Approximate values from a learned model for known or invented materials (not first-principles results):

Formula  Space group  System  Method  Remark  Result
AlInN2(010) (Pmc21) [wurtzite (10-10)] on top of Ba3P2O8(0001) (R-3m)  -  -  ML-r2SCAN+rVV10 with HSE06 band edges  -  valence-band edge of AlInN2 above that of Ba3P2O8 1.62 eV
GaVO4  Cmcm  -  ML-r2SCAN meta-GGA  -  high-frequency relative permittivity 4.08
Ni  I-43m  dilute Ga solute  ML-r2SCAN meta-GGA  -  solution energy relative to the elemental solute -1.02 eV
AlAs/ZnS0.5Se0.5 on AlAs(001)  -  -  ML-HSE06 + SOC  this method failed a lab check  conduction-band edge of ZnS0.5Se0.5 above that of AlAs -0.10 eV